# Values estimated by a neural network for known or invented materials (not simulated directly)

| Crystal | Symmetry | System | Theory | Remark | Result |
|---|---|---|---|---|---|
| Ba0.5Sr0.5Sn0.25Ge0.75O3/KTaO3 interface, strained to PbHfO3 (001) | - | - | an ML model of a dielectric-dependent hybrid + spin-orbit coupling | this method failed a lab check | conduction band offset of KTaO3 with respect to Ba0.5Sr0.5Sn0.25Ge0.75O3 1.50 eV |
| Ba3NF3 | P2_1/m | point defect Sr_Ba | ML-HSE06 | further charges may be stable | trap level E_t − E_v (0/+1) 0.28 eV |
| ZnTiO3 | Pbam | - | ML-HSE06 | - | estimated E_gap 4.15 eV |
| melt-quenched amorphous Ge0.56Ta0.25Al0.19O1.38N0.43 | - | - | an ML model of a learned potential | - | density ρ 4.79 g/cc |
| a-Si0.81Ta0.19O1.942N0.102 | - | - | ML-r2SCAN | a learned potential made the glass | estimated electronic gap counting tail states 3.28 eV |
| Ta5V3 | Im-3m | - | ML-r2SCAN | - | shear elastic modulus 60 GPa |
| AlGaAs (37.5% Al)/ZnSTe (56.25% Te) interface, strained to Ge0.9Sn0.1 (001) | - | - | ML-HSE06 + spin-orbit coupling | this method failed a lab check | valence band offset of Al0.375Ga0.625As with respect to ZnS0.4375Te0.5625 0.25 eV |
| NaScHBV2O9 | P-1 | - | ML-r2SCAN | - | m_e* 8.3 m₀ |
| zirconium titanate | I4_1/a | point defect Sn_i | an ML model of the study of a defect (r2SCAN, against HSE06's band edges) | further charges may be stable | formation energy of the defect with the Fermi level at mid-gap, under growth conditions that favour it 2.91 eV |
| cubic KF (100)/cubic Si (110) interface | - | - | ML-r2SCAN+rVV10 with HSE06 band edges | - | valence band offset of KF with respect to Si -4.74 eV |
| Mg2ZnO3 (110) surface | Cmc2_1 | - | ML-r2SCAN+rVV10 | - | ionisation energy 6.04 eV |
| Sr2ErReO6 (331) surface | Fm-3m | - | ML-r2SCAN | - | γ_surf 1.32 J m⁻² |
| NaSbO3/Na0.5Ag0.5TaO3 on AgNbO3(001) | - | - | an ML model of a dielectric-dependent hybrid + spin-orbit coupling | this method failed a lab check | conduction band offset of Na0.5Ag0.5TaO3 with respect to NaSbO3 1.46 eV |
| Y4Al14Ga3CoSi3 | P4mm | - | ML-r2SCAN | - | incompressibility 89 GPa |
| interface between NiSi3 and Al2O3 | - | - | ML-r2SCAN | a learned potential made the glass; this method failed a lab check | effective workfunction Φ_eff 4.06 eV |
| dysprosium monosulfide | P6_3/mmc | point defect V_Dy^{0}, Dy-rich chemical potentials | ML-r2SCAN | - | defect formation energy 1.87 eV |